Surrogate-model predictions

monoclinic Ga2O3, complex of C at the O position and Ge at the Ga position / surrogate HSE06 / binding energy (positive if they attract) (C_O(+4) + Ge_Ga(+1) → C_O–Ge_Ga(+5)) -1.06 eV
α-quartz GeO2 (P3121), P on Ge's site next to interstitial Li / ML-estimated HSE06 (remark: shallow levels aren't counted) / transition level above valence band (+2/0) 3.81 eV
wurtzite ZnO, complex of Si at the Zn position and Te at the O position / ML-predicted HSE06 / binding energy (positive if they attract) (Si_Zn(+2) + Te_O(0) → Si_Zn–Te_O(+2)) -0.13 eV
m-HfO2, complex of Li at the Hf position and Sc at the Hf position / ML-predicted HSE06 / binding energy (positive if they attract) (Li_Hf(-1) + Sc_Hf(-1) → Li_Hf–Sc_Hf(-2)) 0.15 eV
zinc-blende GaAs (F-43m), complex of Br at the As position and Cu at the Ga position / ML-predicted HSE06 / binding energy (positive if they attract) (Fermi level at the conduction band's bottom) 1.11 eV
bixbyite In2O3, complex of Al at the In position and Be at the In position / surrogate HSE06 / binding energy (positive if they attract) (between neutral defects) 0.15 eV
HfSiO4 (I41/amd), La on Si's site next to interstitial K / ML-HSE06 (remark: shallow levels aren't counted) / transition level above valence band (0/-2) 6.52 eV
hexagonal La2O3 (P-3m1), Zr on La's site next to interstitial Be / surrogate HSE06 (remark: shallow levels aren't counted) / transition level below conduction band (+1/0) 0.51 eV
wurtzite AlN (P63mc), Nb on Al's site next to Sn on Al's site / ML-estimated HSE06 / binding energy (positive if they attract) (between neutral defects) 0.96 eV
α-Al2O3 (R-3c), complex of N at the O position and Sc at the Al position / ML-predicted HSE06 / binding energy (positive if they attract) (N_O(-1) + Sc_Al(0) → N_O–Sc_Al(-1)) -0.04 eV
diamond-cubic Ge (Fd-3m), complex of As at a substitutional site and a Na interstitial defect / ML-estimated HSE06 / binding energy (positive if they attract) (As_Ge(+1) + Na_i(+1) → As_Ge–Na_i(+2)) -0.32 eV
zinc-blende ZnSe (F-43m), migration of the Sn interstitial, doubly positive / estimated HSE06 / migration barrier 1.04 eV